Estimates, from a fitted model

For each compound: ML-estimated formation energy [eV/atom]; ML-estimated bulk modulus B [GPa]; ML-estimated mean atomic volume [Å³]; ML-estimated rigidity modulus [GPa]
HfP2S6 | -0.80, 14.0, 25.4, 8.3
V2ZnNiO7 (C2/m) | -2.1, 107, 11.58, 45.2
AgTbBr4 | -1.6, 23.3, 29.8, 9.3
Zr2Sc2O7 (Fd-3m) | -3.8, 180, 12.02, 98
BClO | -1.9, 10.4, 18.66, 8.2
K2SiCl6 | -1.8, 14.3, 25.9, 7.1
SnNiFe2 | -0.10, 140, 13.58, 51
calcium metaplumbate (CaPbO3) (Pnma) | -2.0, 132, 13.57, 59
phosphorus trifluoride (PF3) | -2.4, 5.1, 17.53, 3.73
YAl4Pt | -0.76, 110, 17.84, 68
CuF5KPd (Pnma) | -2.0, 36.1, 14.60, 17.0
Cd2HfSi | -0.33, 98, 18.95, 52
Fe6Al4SnP4O20 | -2.4, 108, 11.81, 49.3
H2TiO3 | -2.1, 60, 9.13, 38.0
Lu2Ge9Pd15Au4 | -0.55, 149, 15.93, 32.2
FeCl | -0.8, 32.6, 19.20, 14.2
Ni2O3 | -1.0, 177, 9.26, 74
PtSe | -0.32, 104, 20.7, 27.2
BaCl2O6 | -0.9, 26.7, 16.24, 11.0
Ni2K3F7 | -2.7, 62, 14.10, 33.1
Rb(AgTe)2 | -0.50, 28.6, 30.1, 9.1
gold triiodide (AuI3) | -0.06, 13.0, 37.5, 6.9
Zn36H5Ni8 | -0.15, 101, 12.69, 46.6
NaTe (P6_3/mmc) | -0.8, 17.5, 32.2, 8.5